ML-r²SCAN gives NaBiCd2O4 [I-4m2, tetragonal] an electron mass parallel to the c-axis of 0.87 m_0.

ML-r2SCAN+rVV10 with HSE06 band edges predicts that a cubic ZnS(110)/MgSc2S4(110) junction has a conduction band lineup (film measured from the substrate) of 1.23 eV.

ML-r²SCAN predicts that IrAuCu2 [R-3m] has a SOC-corrected formation energy of 0.06 eV atom⁻¹.

ML-r²SCAN predicts that Sr4Au4Cl3F21 [R-3m, rhombohedral] has a vibrational contribution to the free energy at 200 K of 24.1 meV/atom.